A fitted model's guesses for real and hypothetical materials:

Calculations on Cu₄Sn₇Te₈S₈ (Cmm2) with ML-r²SCAN+rVV10 yield a CBM effective mass of 0.274 m_0.
Calculations on Cr deposited on Si(100) with ML-r²SCAN with HSE06 band edges (remark: this method failed a lab check) yield an electron injection barrier of 0.54 eV.
With ML-r²SCAN+rVV10, we obtain for AuZn(110) on Sc₂O₂S(0001) (remark: this method failed a lab check) a work of separation of 0.67 J/m2.
With ML-DFT (r2SCAN), we obtain for a neutral O vacancy in Ba3Ge2O7 (I4/mmm) (O-rich) a formation energy of 3.84 eV.
Calculations on amorphous 49SiO₂–26SnO₂–25GeO₂ (mol%) with ML-r²SCAN+rVV10 (remark: a learned potential made the glass) yield an E-modulus of 64 GPa.
Calculations on the interface between Pt₃Sn(111) and baddeleyite-type ZrO₂(111) with ML-r²SCAN+rVV10 with HSE06 band edges yield an electron injection barrier of 1.85 eV.
Calculations on a vacancy on the K sublattice in K₂Na₂Nd₂Nb₂PtO₁₂ (P4/nmm) with ML-r²SCAN with HSE06 band edges (remark: further charges may be stable; 4f levels left out) yield a (0/-) acceptor level above the valence band of 0.73 eV.
Calculations on Rb₂NaAl₆F₂₁ (C2) with ML-hybrid DFT (HSE06) yield an electronic contribution to the dielectric constant of 1.88.
Calculations on a vacancy on the Ga sublattice in Fe₂GaBO₆ (R3m) with an ML model of the study of a defect (r²SCAN, against HSE06's band edges, with one trapped carrier's self-interaction removed) (remark: further charges may be stable) yield a defect formation energy (DFE) with E_F at the center of the band gap, under defect-favoring growth conditions of 3.50 eV.
With ML-r²SCAN, quasi-harmonic to first order, we obtain for LiHf₅V₄N₁₁ (P3m1) a mean linear thermal expansion coefficient at room temperature from r2SCAN of 7.8 ppm/°C.
Calculations on a (130) slab of CaSn₂ (Cmcm) with ML-DFT (r2SCAN) yield a workfunction of 3.62 eV.
Calculations on an As substitutional on Se in GaSe (P6₃/mmc) with ML-hybrid DFT (HSE06) (remark: further charges may be stable) yield a (0/-) acceptor level above the valence band of 0.13 eV.
With ML-r²SCAN+rVV10, we obtain for BaAl₂Te₄ (P4/nbm) a CBM effective mass of 0.31 m_0.
Calculations on SrMgSi (Pnma) (at 300 K) with ML-DFT (r2SCAN) yield a lattice contribution to thermal conductivity in the isotopically pure limit of 3.7 W m⁻¹ K⁻¹.
Calculations on crystalline Mo₃HfC₄ in contact with a-Al₂O₃, with 7 O/nm² at the interface with ML-DFT (r2SCAN) (remark: a learned potential made the glass) yield a work of separation W_sep without relaxation of 1.97 J/m2.
Calculations on amorphous Si₀.₉₄B₀.₀₆O₁.₃₈₄N₀.₃₉ with ML-r²SCAN+rVV10 (remark: a learned potential made the glass) yield an energy of formation of -2.43 eV/atom.